Surrogate-model predictions

estimated HSE06 run on β-Ga2O3, In on Ga's site next to W on Ga's site (remark: shallow levels aren't counted) finished: position of the +1/0 level above the VBM = 3.54 eV
surrogate HSE06 run on 4H-SiC [P63mc], B at a site normally held by Si paired with interstitial N at nearest-neighbour distance finished: binding energy associated with B_Si(-1) + N_i(+1) → B_Si–N_i(0) = 2.27 eV
ML-estimated HSE06 run on 2H-WS2, Hf atom occupying a W site next to substitutional Re on the W sublattice finished: binding energy, neutral complex from neutral partners = 1.49 eV
ML-estimated HSE06 run on wurtzite ZnO, Si on Zn's site next to interstitial N finished: complex binding energy, Si_Zn(+2) + N_i(0) → Si_Zn–N_i(+2) = 0.38 eV
ML-HSE06 run on Si2N2O, diffusing Mn interstitials [+1], orthorhombic finished: migration barrier = 0.36 eV
ML-predicted HSE06 run on polar orthorhombic HfO2, nearest-neighbor pair of interstitial hafnium and silicon on the hafnium site (remark: shallow levels aren't counted) finished: E_C − ε(-1/-2) = 0.94 eV
estimated HSE06 run on crystalline InGaZnO4, with Ga and Zn ordered in rows, Ga_In-Na_Zn pair finished: binding energy of the complex formed via Ga_In(0) + Na_Zn(0) → Ga_In–Na_Zn(0) = 0.3 eV
ML-predicted HSE06 run on w-AlN, vacancy left by a missing N atom immediately neighbouring a single P atom replacing N finished: pair binding energy at total charge +2 = 0.45 eV
surrogate HSE06 run on zircon, ZrSiO4, Ga interstitial in the +1 charge state finished: energy barrier for diffusion (excluding formation) = 0.22 eV
ML-estimated HSE06 run on β-Si3N4, nearest-neighbour pair of Ge substituting for Si and substitutional Fe on the Si site (remark: shallow levels aren't counted) finished: (0/-1) level measured from the valence band maximum = 1.21 eV
estimated DFT-HSE06 run on Ge, complex of a substitutional vanadium impurity and a substitutional beryllium impurity finished: pairing energy for Fermi energy at the valence band edge (energy cost of separating the pair) = 0.74 eV
surrogate r2SCAN run on rutile GeO2, -2 state of vacancy-mediated W_Ge (V_Ge partner) finished: kinetic barrier to long-range diffusion = 3.33 eV
surrogate HSE06 run on C [Fd-3m], Be_i-Fe_i pair finished: binding energy with the Fermi level at the conduction band's bottom = 1.7 eV
estimated HSE06 run on In0.5Ga0.5As, with In and Ga in alternate (001) planes (the real alloy is mostly random), Ge_Ga-Te_As complex finished: binding energy of the neutral pair = -0.47 eV
ML-r2SCAN run on ZrO2, Ag_i^+1, tetragonal finished: migration barrier = 1.63 eV
ML-HSE06 run on zinc-blende InP, Ga_P-Mg_In complex finished: reaction energy gain for Ga_P(-1) + Mg_In(-1) → Ga_P–Mg_In(-2) = -0.27 eV